Surrogate-model predictions for possibly hypothetical materials (not calculations):

| compound | space group | system | theory | remark | result |
|---|---|---|---|---|---|
| orthorhombic Ag3Sn (100) on top of cubic NaCl (100), coincidence cell 2 | - | - | ML-r2SCAN+rVV10 | this method failed a lab check | work of separation 0.30 J/m² |
| NbMn2SiB2 | P4/nmm | - | ML-DFT (PBEsol) | - | room-temperature resistivity 42.3 μΩ-cm |
| HfBa2SiO6 | Fm-3m | - | ML-r2SCAN+rVV10 | - | compression modulus 192 GPa |
| amorphous W0.57La0.43O1.54N0.54 | - | - | ML-DFT (r2SCAN) | a learned potential made the glass | total dielectric constant (electronic + ionic) 18.1 |
| hexagonal MoS2 (0001) with an orthorhombic Pb3O4 (100) overlayer | - | - | ML-r2SCAN+rVV10 with HSE06 band edges | - | valence band offset of the film with respect to the substrate -0.83 eV |
| Ba2PdHfO6 | Fm-3m | (111) surface | ML-r2SCAN+rVV10 | - | surface energy per unit area 1.95 J/m² |
| MnAc2O4(0001) surface | P-3 | - | ML-r2SCAN+U+rVV10 | - | surface energy per unit area 0.97 J/m² |
| Ca3ZrSi2O9 | P21/c | Nb on Zr's site | ML-r2SCAN with HSE06 band edges | further charges may be stable | ε(+/0) − Ev 3.98 eV |